Estimates, from a fitted model

Columns: ML-estimated elastic constant C44 [GPa]; ML-estimated enthalpy of formation [eV/at.]; ML-estimated Vickers hardness [GPa]
TaTiV | 39, -0.03, 3.94
Ni5Sn2 | 63, -0.23, 4.28
Fm-3m Sn0.7Mn0.3 | 34, -0.07, 2.29
NaPb2.7Ge0.3 | 14, -0.15, 0.62
Mg10Ni3Sb2Pb3O21 | 80, -2.21, 6.9
IF3 | 10, -1.33, 1.65
AgRbCl2 | 5.6, -1.44, 0.198
Cu0.92Au0.08 | 74, -0.02, 3.35
Cs2SrBr3F13 | 6.4, -1.95, 1.01
LaIrGa5 | 54, -0.59, 4.16
MgSn2 | 15, -0.14, 1.03
Hg4OH6 | 6.4, -0.04, 1.04
BiF6H2K | 13, -2.21, 1.13
Be0.97Al0.03 (P6_3/mmc, No. 194) | 140, -0.05, 6.0
VCo6 | 130, -0.06, 2.82
Cu0.86Au0.14 | 68, -0.04, 3.31
TmBr3 | 6.6, -2.16, 0.67
Si0.53Ge0.47 | 73, -0.05, 9.2
Ho2Ti2O6.65Se0.35 | 80, -3.55, 10.2
Pm-3m TiSn3 | 35, -0.25, 1.50
Li0.2Na0.8NiO2 | 54, -1.48, 7.1
FeIF | 12, -1.40, 1.85
In0.96Sc0.04N | 56, -0.15, 8.2
Fm-3m F | 1.6, -0.16, 0.52